Surrogate-model predictions for real and hypothetical materials (not calculations)

According to ML-DFT-r2SCAN, ScNi3Zn2 [P6/mmm] has a bulk elastic modulus of 145 GPa. According to ML-r²SCAN+rVV10, a bilayer of Li2WS4 (remark: this method failed a lab check) has an energy per unit area required to separate the layers of 0.179 J m⁻².